Neural-network predictions for real and hypothetical materials:

[ML-r2SCAN+rVV10 and r2SCAN] orthorhombic K8S3O9 [#37]: hole Fröhlich coupling constant = 15.0
[ML-r2SCAN] K5GeO2F5 [P-42m]: hole Fröhlich coupling constant = 19.7
[ML-r2SCAN+rVV10 and r2SCAN] monoclinic KZnGaTe3 [#8]: hole Fröhlich coupling constant = 1.15
[ML-r2SCAN] monoclinic Gd3TiSb5PbO15 [#15]: hole Fröhlich coupling constant = 5.0
[ML-r2SCAN+rVV10 and r2SCAN] Zn2Ge2Sb3P [C2]: hole Fröhlich coupling constant = 0.055
[ML-r2SCAN] triclinic CsKRbH6N3 [#2]: hole Fröhlich coupling constant = 12.7
[ML-r2SCAN+rVV10 and r2SCAN] monoclinic SnGeSe3 [#14]: hole Fröhlich coupling constant = 1.52
[ML-r2SCAN] monoclinic Ca3MoO6 [#12]: hole Fröhlich coupling constant = 5.4
[ML-r2SCAN+rVV10 and r2SCAN] monoclinic InS2 [#14]: hole Fröhlich coupling constant = 1.86
[ML-r2SCAN+rVV10 and r2SCAN] tetragonal MgHgCd2S4 [#121]: hole Fröhlich coupling constant = 1.60
[ML-r2SCAN] NaNiIS6 [P312]: hole Fröhlich coupling constant = 0.95
[ML-r2SCAN] monoclinic PdCuSc2O4 [#11]: hole Fröhlich coupling constant = 1.93
[ML-r2SCAN] monoclinic Sc5O2PTe4 [#12]: hole Fröhlich coupling constant = 0.76
[ML-r2SCAN] rhombohedral Sr7Zr(AcO3)6 [#148]: hole Fröhlich coupling constant = 5.5
[ML-r2SCAN] cubic Pt2In2S7 [#227]: hole Fröhlich coupling constant = 0.73
[ML-r2SCAN] Rb2CeN2 [P-3m1]: hole Fröhlich coupling constant = 2.75
[ML-r2SCAN+rVV10 and r2SCAN] cubic YTeCl [#223]: hole Fröhlich coupling constant = 1.36
[ML-r2SCAN+rVV10 and r2SCAN] PS2 [P-1]: hole Fröhlich coupling constant = 0.90
[ML-r2SCAN] orthorhombic SrCaV2O7 [#62]: hole Fröhlich coupling constant = 9.3
[ML-r2SCAN] hexagonal Tl3AsN4 [#173]: hole Fröhlich coupling constant = 1.82
[ML-r2SCAN] triclinic RbC2N7O6 [#2]: hole Fröhlich coupling constant = 16.2
[ML-r2SCAN] Cs6KTlSnSe11 [Cm]: hole Fröhlich coupling constant = 5.8
[ML-r2SCAN+rVV10 and r2SCAN] orthorhombic RbB4CN3 [#58]: hole Fröhlich coupling constant = 1.67
[ML-r2SCAN] rhombohedral CaPt(BO3)2 [#148]: hole Fröhlich coupling constant = 2.93